1. In0.9375Al0.0625As0.875Sb0.125–AlSb0.5625As0.4375 heterointerface on a (001) GaAs substrate: ML-HSE06 with spin–orbit coupling (remark: this method failed a lab check) CBM of the second layer relative to the first layer 0.6 eV
2. Mg0.3125Cd0.6875Se–CdSe0.625S0.375 heterointerface on a (001) In0.625Al0.375P substrate: ML-HSE06 with spin–orbit coupling (remark: this method failed a lab check) CBM of the second layer relative to the first layer -0.3 eV
3. MgSe–Cd0.5Hg0.5Se heterointerface on a (001) InP substrate: ML-HSE06 with spin–orbit coupling (remark: this method failed a lab check) CBM of the second layer relative to the first layer -1.6 eV
4. AlAs0.75P0.25/In0.3125Al0.25Ga0.4375P on GaAs(001): ML-HSE06 with spin–orbit coupling (remark: this method failed a lab check) CBM of the second layer relative to the first layer 0.2 eV
5. Al0.75Ga0.25Sb/Al0.25Ga0.75Sb on GaSb(001): ML-HSE06 with spin–orbit coupling (remark: this method failed a lab check) CBM of the second layer relative to the first layer -0.2 eV
6. Ga0.5625In0.4375As–In0.125Al0.875As0.8125P0.1875 heterointerface on a (001) InP substrate: ML-HSE06 with spin–orbit coupling (remark: this method failed a lab check) CBM of the second layer relative to the first layer 0.6 eV
7. Hg0.5Mg0.5S0.5625Se0.4375/AlAs on InP(001): ML-HSE06 with spin–orbit coupling (remark: this method failed a lab check) CBM of the second layer relative to the first layer 0.8 eV
8. CdS–Ga0.25In0.75As heterointerface on a (110) CdS0.3125Se0.6875 substrate: ML-HSE06 with spin–orbit coupling (remark: this method failed a lab check) CBM of the second layer relative to the first layer -0.3 eV
9. Zn0.25Cd0.75Se/Al0.25Ga0.75As0.5P0.5 on GaAs(001): ML-HSE06 with spin–orbit coupling (remark: this method failed a lab check) CBM of the second layer relative to the first layer 0.8 eV
10. CdSe–ZnTe0.25Se0.75 heterointerface on a (001) Zn0.375Cd0.625Se substrate: ML-HSE06 with spin–orbit coupling (remark: this method failed a lab check) CBM of the second layer relative to the first layer 0.8 eV
11. GaSb0.75As0.25–Ga0.125Al0.875Sb heterointerface on a (110) InAs substrate: ML-HSE06 with spin–orbit coupling (remark: this method failed a lab check) CBM of the second layer relative to the first layer 0.7 eV
12. GaSb–In0.4375Al0.5625As0.4375Sb0.5625 heterointerface on a (001) GaSb substrate: ML-HSE06 with spin–orbit coupling (remark: this method failed a lab check) CBM of the second layer relative to the first layer 0.1 eV
13. Al0.125Ga0.875Sb/In0.9375Ga0.0625P on GaSb(001): ML-HSE06 with spin–orbit coupling (remark: this method failed a lab check) CBM of the second layer relative to the first layer -0.5 eV
14. In0.375Al0.1875Ga0.4375As–InAs heterointerface on a (001) InP substrate: ML-HSE06 with spin–orbit coupling (remark: this method failed a lab check) CBM of the second layer relative to the first layer -0.4 eV
15. Al0.875Ga0.125As0.0625Sb0.9375–Ga0.6875Al0.3125As heterointerface on a (001) InP substrate: ML-HSE06 with spin–orbit coupling (remark: this method failed a lab check) CBM of the second layer relative to the first layer -0.4 eV
16. Ga0.125Al0.875Sb–In0.125Al0.875As0.4375Sb0.5625 heterointerface on a (001) GaSb substrate: ML-HSE06 with spin–orbit coupling (remark: this method failed a lab check) CBM of the second layer relative to the first layer -0.2 eV